Surrogate-model predictions

Within ML-estimated hybrid DFT (HSE06), B on Ge's site next to La on Ge's site in zinc-blende SiGe (F-43m) (an ordered alloy) is found to have an E$_b$ (energy cost of separating the pair) for Fermi level in the middle of the gap of 0.52 eV.
Within ML-predicted hybrid DFT (HSE06), an O–Sr defect pair (O$_\text{Si}$–Sr$_\text{Si}$) in 4H-silicon carbide (P6$_3$mc) is found to have an E$_b$ (energy cost of separating the pair) for (O$_\text{Si}$-Sr$_\text{Si}$) (q = +2) from O$_\text{Si}$ (q = +2) + Sr$_\text{Si}$ (q = 0) of 2.08 eV.
Within ML-estimated hybrid DFT (HSE06), a N–O defect pair (N$_\text{S}$–O$_\text{i}$) in 2H-molybdenum disulphide is found to have an E$_b$ (energy cost of separating the pair) for (N$_\text{S}$-O$_\text{i}$) (q = -1) from N$_\text{S}$ (q = -1) + O$_\text{i}$ (q = 0) of 0.48 eV.
Cl on O's site next to Ge on Al's site in α-Al2O3 (R-3c) was studied in estimated hybrid DFT (HSE06), where its E$_b$ (energy cost of separating the pair) for (Cl$_\text{O}$-Ge$_\text{Al}$) (q = -1) from Cl$_\text{O}$ (q = +1) + Ge$_\text{Al}$ (q = -2) equals 1.74 eV.